{"compound": "rhombohedral silver plutonium oxide (Ag₇PuO₆)", "space_group": "R3, No. 146", "method": "ML-r²SCAN shifted to the HSE06 gap", "refractive index at 589 nm (across c)": 2.85}
{"compound": "tetragonal mercury beryllium zinc sulfide (Hg₂BeZnS₄)", "space_group": "I-42m, No. 121", "method": "ML-r²SCAN shifted to the HSE06 gap", "refractive index at 589 nm (across c)": 2.76}
{"compound": "tetragonal niobium gallium ruthenium oxide (Nb₃Ga₅Ru₄O₂₃)", "space_group": "P-42m, No. 111", "method": "ML-r²SCAN shifted to the HSE06 gap", "refractive index at 589 nm (across c)": 2.91}
{"compound": "rhombohedral SnP₂Se₆", "space_group": "R3, No. 146", "method": "ML-r²SCAN+rVV10 shifted to the HSE06 gap", "refractive index at 589 nm (across c)": 3.62}